Surrogate-model predictions

Task: estimate the ML-predicted HSE06 result for Al on Si's site next to Se on C's site in 4H-SiC (space group P63mc) (remark: shallow levels aren't counted).
Answer: transition level above valence band (0/-1) 3 eV

Q: What does surrogate HSE06 give for an empty W lattice site paired with substitutional Ga on the W site at nearest-neighbour distance in 2H-WS2?
A: The binding energy with pair and constituents neutral is 1.13 eV.

Task: estimate the ML-predicted DFT-HSE06 result for vanadium in an interstitial position neighboring Mg incorporated on the B sublattice in h-BN (space group P63/mmc, #194).
Answer: pair binding energy for (Mg(B)–vanadium(i)) (q = 0) formed from Mg(B) (q = -1) + vanadium(i) (q = +1) (isolated defects minus complex) 2.31 eV

Q: What does estimated r2SCAN give for As migration by the vacancy mechanism in AlN (space group P63mc) (wurtzite, on Al's site, paired with a vacancy of Al, charge -1)?
A: The migration barrier is 3.1 eV.

Q: What does ML-predicted HSE06 give for Sr on the Hf sublattice directly beside Ni substituting for Hf in ferroelectric orthorhombic HfO2?
A: The stabilization energy of the pair in Ni_Hf(0) + Sr_Hf(-1) → Ni_Hf–Sr_Hf(-1) is 1.19 eV.

Q: What does ML-estimated HSE06 give for the Li_Ga-Mn_i pair in wurtzite GaN (remark: shallow levels aren't counted)?
A: The transition level above valence band (+2/+1) is 0.39 eV.

Q: What does ML-HSE06 give for Ag on Ga's site next to B on Ga's site in cubic GaAs (remark: shallow levels aren't counted)?
A: The transition level below conduction band (0/-1) is 1.14 eV.

Task: estimate the ML-predicted HSE06 result for the Na_i defect adjacent to substitutional Sr on the Si site in quartz (SiO2) (space group P3221).
Answer: charge-neutral pair binding energy 6.94 eV

Q: What does surrogate HSE06 give for substitutional W on the Y site paired with Al on the Y sublattice at nearest-neighbour distance in C-type Y2O3?
A: The energy gain upon Al_Y(-1) + W_Y(-1) → Al_Y–W_Y(-2) is 0.62 eV.

Task: estimate the ML-predicted HSE06 result for the 1NN complex of La at a site normally held by Zr with an extra N atom between lattice sites in baddeleyite (ZrO2).
Answer: binding energy of the pair in charge state 0 0.7 eV

Task: estimate the ML-HSE06 result for interstitial W diffusion in Sc2O3 (space group Ia-3) (bixbyite, charge 0).
Answer: rate-limiting migration barrier 2.36 eV

Task: estimate the estimated HSE06 result for the Ta-on-Zn substitution directly beside the Li_Zn substitutional defect in wurtzite ZnO.
Answer: charge-conserving binding energy for Li_Zn(-1) + Ta_Zn(+2) → Li_Zn–Ta_Zn(+1) 1.09 eV